ML-r2SCAN shifted to the HSE06 gap predicts that K6Ge2O7 (space group P21/c, no. 14) has a Abbe number of 46.2.
ML-r2SCAN shifted to the HSE06 gap predicts that CaMgMoO5 (space group C2/c, no. 15) has a Abbe number of 16.9.
ML-r2SCAN shifted to the HSE06 gap gives Ac2H4Se (space group R-3m) a Abbe number of 15.7.
ML-r2SCAN shifted to the HSE06 gap gives Rb2WO3(SeO3) (space group Pnma, no. 62) a Abbe number of 32.8.
ML-r2SCAN shifted to the HSE06 gap predicts that TlYBeF6 (space group P21/m, no. 11) has a Abbe number of 51.2.
ML-r2SCAN shifted to the HSE06 gap predicts that CaYbSi4N7 (space group P63mc) has a Abbe number of 37.2.
ML-r2SCAN shifted to the HSE06 gap gives CdZn2CrN4 (space group I-4, no. 82) a Abbe number of 7.2.
ML-r2SCAN shifted to the HSE06 gap + spin-orbit coupling predicts that BaLu2F8 (space group C2/m, no. 12) has a Abbe number of 101.
ML-r2SCAN+rVV10 shifted to the HSE06 gap predicts that Rb2CeYSe4 (space group P2/m, no. 10) has a Abbe number of 22.1.
ML-r2SCAN+rVV10 shifted to the HSE06 gap predicts that KTlCuCl3 (space group Cmcm) has a Abbe number of 19.8.
ML-r2SCAN+U+rVV10 shifted to the HSE06 gap predicts that Cs2AgVBr6 (space group Fm-3m, no. 225) has a Abbe number of 10.6.
ML-r2SCAN+rVV10 shifted to the HSE06 gap gives HOCl (space group P21/c) a Abbe number of 26.5.
ML-r2SCAN+U+rVV10 shifted to the HSE06 gap predicts that Sr3CoCl8 (space group R-3m, no. 166) has a Abbe number of 44.4.
ML-r2SCAN+rVV10 shifted to the HSE06 gap gives WS2O8 (space group P-3m1) a Abbe number of 14.4.
ML-r2SCAN+rVV10 shifted to the HSE06 gap predicts that Fr8Li16RhAu7S16 (space group C2, no. 5) has a Abbe number of 10.7.
ML-r2SCAN+U+rVV10 shifted to the HSE06 gap predicts that Ba2MnS6 (space group P21/c, no. 14) has a Abbe number of 7.2.